# Values estimated by a neural network (not simulated directly)

With ML-r2SCAN+rVV10, we obtain for orthorhombic Sr3Tl2F (Cmcm) a bare plasma frequency ωpl of 2.51 eV.
With ML-r2SCAN meta-GGA, we obtain for orthorhombic Tc3Co4Si (C222) a bare plasma frequency ωpl of 2.75 eV.
Calculations on NbIr(110) (P4/mmm)/Mg2SiO4(100) (Pnma) with ML-r2SCAN+rVV10 (remark: this method failed a lab check) yield a W_sep of 1.46 J/m2.
With ML-HSE06 hybrid DFT, we obtain for orthorhombic LaGaAs (Cmcm) an estimated bandgap energy of 0.00 eV.
Calculations on amorphous Si-H (6 at.% H, balance Si, 2.230 g/cm3) with ML-r2SCAN meta-GGA (remark: a learned potential made the glass) yield a static dielectric constant of 15.7.
With ML-r2SCAN+rVV10, we obtain for amorphous AlHfSiZrOxNy (Al:Hf:Si:Zr = 48:43:5:4, O:N = 95:5) (remark: a learned potential made the glass) a formation energy of -3.35 eV atom⁻¹.
Calculations on the interface between TiIr and BeTe(001) with ML-r2SCAN meta-GGA yield an areal energy density of the interface of 0.94 J/m2.
Calculations on an orthorhombic Cu4Te3S(001) slab (Pmm2) with ML-r2SCAN+rVV10 yield a specific surface energy of 0.32 J/m2.
Calculations on substitutional N on the Se site in monoclinic InSe (C2/m) (in the growth that favours it most) with ML-r2SCAN+rVV10 with HSE06 band edges (remark: further charges may be stable) yield a ΔHf (EF = E_VBM + Eg/2) of 2.36 eV.
With ML-r2SCAN meta-GGA, we obtain for Bi2Se2S (Immm) (remark: without LO-TO splitting) a highest optical phonon frequency at Γ of 221 cm⁻¹.
Calculations on the Mg(0001) (P63/mmc)/Si2S5(121) (I4/m) interface with ML-r2SCAN+rVV10 with HSE06 band edges (remark: this method failed a lab check) yield a barrier height ΦBn of 0.86 eV.
With ML-r2SCAN meta-GGA, we obtain for orthorhombic Ta4GaC2 (Cmcm) a heat of formation of -0.55 eV atom⁻¹.